# Predictions of a model fitted to DFT (not simulated directly)

CaCoPdBi2 in P21/m, no. 11
functional: ML-r²SCAN
resistivity at 300 K: 59 μΩ cm

ZrFe2Al10 in Pmma, no. 51
functional: ML-r²SCAN
plasma frequency: 2.18 eV

P4/mmm MnIr (112) deposited on P-4m2 Si3Ge (112) [diamond structure (110)]
functional: ML-r²SCAN+rVV10 with HSE06 band edges
remark: this method failed a lab check
electron barrier: 0.52 eV

SrPO3F in P21/c, no. 14, F vacancy (V_F)
functional: ML-HSE06
remark: further charges may be stable
transition level above valence band (0/-1): 5.17 eV

Al2O2(SeO4) in C2/c, no. 15
functional: ML-r²SCAN
bulk modulus: 84 GPa

monolayer ZrSe2 on Rh(111)
functional: ML-r²SCAN+rVV10 with HSE06 band edges
remark: this method failed a lab check
electron barrier: 0.41 eV

BaSc2(CS3)4 in P-1
functional: ML-HSE06
electronic permittivity: 4.68

HfNb2P in I-4, no. 82
functional: ML-r²SCAN
formation energy: -0.79 eV per atom

CoAu2Al4 in R-3m, no. 166
functional: ML-r²SCAN
resistivity at 300 K: 9.7 μΩ cm

crystalline V3TaN4 on amorphous Al2O3
functional: ML-r²SCAN
remark: a learned potential made the glass
unrelaxed work of separation: 1.36 J/m²

InSnSiSb in R3m, no. 160
functional: ML-r²SCAN+rVV10
remark: without LO-TO splitting
highest zone-center phonon frequency: 339 cm⁻¹

Pmc21 AlInN2 (100) [wurtzite (11-20)] on a P4/nmm SnO (001) substrate
functional: ML-r²SCAN+rVV10 with HSE06 band edges
valence offset (film less substrate): -1.14 eV

Hf2Rh2BiSb in Pm, no. 6
functional: ML-r²SCAN
mean electron effective mass: 0.63 electron masses

C4H4FN3O in P21/c
functional: ML-r²SCAN
remark: without LO-TO splitting
highest zone-center phonon frequency: 3312 cm⁻¹

Si0.7Mg0.23Sc0.07O1.177N0.372 glass
functional: an ML model of a learned potential
density: 2.69 g/cm³

Ag65Bi11Se24 glass (at.%)
functional: ML-r²SCAN with HSE06's shift
remark: a learned potential made the glass; this method failed a lab check
estimated Tauc gap: 1.25 eV